Surrogate-model predictions

With ML-predicted r2SCAN, we obtain for Fe_int [+3] in AlN in P63mc (wurtzite) a migration barrier of 2.07 eV.
With surrogate HSE06, we obtain for the 0 state of mobile interstitial Cu in θ-Al2O3 a kinetic barrier to long-range diffusion of 0.1 eV.
Calculations on a complex of substitutional Mn on the C site and an extra O atom between lattice sites at nearest-neighbour separation in 4H-SiC with ML-estimated HSE06 yield a binding energy (positive if they attract) (Mn_C(+2) + O_i(0) → Mn_C–O_i(+2)) of 1.2 eV.
With ML-HSE06, we obtain for an interstitial H atom adjacent to Zr substituting for Hf in HfO2 in Pca21 (remark: shallow levels aren't counted) a thermodynamic +1/-1 level above the valence band of 3.99 eV.